Surrogate-model predictions

Task: estimate the ML-predicted HSE result for a pair made of Ta incorporated on the Hf sublattice and W incorporated on the Hf sublattice in o-hafnium oxide (space group Pca2<sub>1</sub>).
Answer: binding energy E<sub>b</sub> (positive = bound) for Ta<sub>Hf</sub><sup>•</sup> + W<sub>Hf</sub><sup>•</sup> ⇌ (Ta<sub>Hf</sub>-W<sub>Hf</sub>)<sup>••</sup> 0.05 eV